| formula | theory | remark | valence-band edge of PbZr0.5Ti0.5O3 above that of BaZrO3 [eV] |
|---|---|---|---|
| PbZr0.5Ti0.5O3/BaZrO3, coherently strained to (001)-oriented SrSnO3 | an ML model of a dielectric-dependent hybrid + SOC | this method failed a lab check | 1.26 |